Surrogate-model predictions for materials that may not exist:

When CaMg2N2(0001) on a Mg4Nb2O9(0001) substrate is calculated with ML-r2SCAN+rVV10 with HSE06 band edges, the valence offset (film less substrate) is 3.80 eV.
When hexagonal CdSe(10-10) on a cubic ZnS(110) substrate is calculated with ML-r2SCAN+rVV10 with HSE06 band edges, the valence offset (film less substrate) is 0.52 eV.
When Ti2InGaS4 (I-42m) is calculated with ML-DFT (r2SCAN), the electronic permittivity by r2SCAN is 14.6.
When the hydrogen interstitial in monoclinic Cu3Hg2Be2Ga3Te10 (C2, #5) is calculated with an ML model of the study of a defect (r2SCAN+rVV10, against HSE06's band edges) (remark: further charges may be stable), the defect's formation energy in mid-gap, under the growth that favours it is 1.72 eV.
When the (110) surface of Mg2Co5SiB2 (P4/mbm) is calculated with ML-r2SCAN+rVV10, the surface energy is 2.62 J/m².
When the TaS2–1L-ZrNCl interface is calculated with ML-r2SCAN+rVV10 with HSE06 band edges (remark: this method failed a lab check), the electron barrier is 1.51 eV.
We ran ML-r2SCAN+rVV10 on the monoclinic SrF2 (310) surface (Cm, #8) and found that its surface energy is 0.66 J/m².
When the interface between AlNb and a-SiO2 is calculated with ML-DFT (r2SCAN) (remark: a learned potential made the glass; this method failed a lab check), the effective work function is 4.00 eV.
When the monoclinic Li3AlP2 (001) surface (P2_1/c, #14) (from the bulk band edges) is calculated with ML-r2SCAN+rVV10, the ionization potential is 4.02 eV.
When a fluorine-for-oxygen substitution in monoclinic Y2OS2 (P2_1/c, #14) (at the chemical potential limit most favorable to the defect) is calculated with ML-r2SCAN with HSE06 band edges (remark: further charges may be stable), the formation energy with Fermi level in mid gap is -0.49 eV.
We ran ML-r2SCAN+rVV10 on amorphous Si43Zn17Te40 (remark: a learned potential made the glass) and found that its Young's modulus is 41.1 GPa.
When rhombohedral La3CoGe6Ru7Rh6 (R3m, #160) is calculated with ML-DFT (r2SCAN), the shear modulus is 70 GPa.
We ran ML-r2SCAN+rVV10 on P4/mmm CoPt(100) on Cmce BaSiN2(010) (remark: this method failed a lab check) and found that its work of separation is 1.12 J/m².
We ran ML-r2SCAN, from the Fermi surface on monoclinic Y2FeGe2 (C2/m, #12) and found that its mean plasma frequency is 1.20 eV.
We ran ML-DFT (r2SCAN) on Ta and Sr on each other's sites in monoclinic SrTaF7 (P2_1/m, #11) (charge: 0) and found that its energy to exchange two nearby atoms is 4.88 eV.
When NaLiTiCl6 (R-3) is calculated with ML-r2SCAN+rVV10, the estimated band gap is 2.56 eV.